Output of a DFT surrogate for possibly hypothetical materials:

ML-DFT (r2SCAN) run on CdGaPS (R3m), at 300 K finished: lattice thermal conductivity (c) = 16.5 W/(m K)
ML-r2SCAN+U run on La2RuTiO7 (Imma), at 300 K finished: lattice thermal conductivity (c) = 2.59 W/(m K)